Learned estimates of DFT results for real and hypothetical materials (not simulated directly).

When TaSiAs (P4/nmm) is calculated with ML-r2SCAN, the energy of the lowest plasmon mode is 20.9 eV.
We ran ML-r2SCAN on InAuNi2Sc4 (R-3m) and found that its energy of the lowest plasmon mode is 12.8 eV.
We ran ML-r2SCAN on Au4RhY5 (P4/mmm) and found that its energy of the lowest plasmon mode is 11.7 eV.
When Pt2ZrY3 (Pmc2_1) is calculated with ML-r2SCAN, the energy of the lowest plasmon mode is 12.9 eV.
We ran ML-r2SCAN on Ca8GaGe3 (Pm-3m) and found that its energy of the lowest plasmon mode is 10.6 eV.
When Si6Sn3Hg4W (C2/m) is calculated with ML-r2SCAN, the energy of the lowest plasmon mode is 14.7 eV.
When Cu5NiSc6 (Cmmm) is calculated with ML-r2SCAN, the energy of the lowest plasmon mode is 12.9 eV.
When SrAgZn2Sn (Imm2) is calculated with ML-r2SCAN, the energy of the lowest plasmon mode is 11.3 eV.
We ran ML-r2SCAN on Pt9Ga3Al2Y (Cmcm) and found that its energy of the lowest plasmon mode is 15.8 eV.
We ran ML-r2SCAN+rVV10 on La4CTe2S (P2/m) and found that its energy of the lowest plasmon mode is 12.4 eV.
When Ga4NiSc5 (P4/mmm) is calculated with ML-r2SCAN, the energy of the lowest plasmon mode is 14.2 eV.
We ran ML-r2SCAN on Ga4RhNi2Mg (R-3m) and found that its energy of the lowest plasmon mode is 16.2 eV.
We ran ML-r2SCAN on AlCu2Ti (Immm) and found that its energy of the lowest plasmon mode is 15.4 eV.
We ran ML-r2SCAN on NiBaSi (Cmce) and found that its energy of the lowest plasmon mode is 11.1 eV.
When Hf4Mg6Si2Mo3W (Imm2) is calculated with ML-r2SCAN, the energy of the lowest plasmon mode is 17.3 eV.
We ran ML-r2SCAN on SnPaLa5PS5 (P4/nmm) and found that its energy of the lowest plasmon mode is 13.4 eV.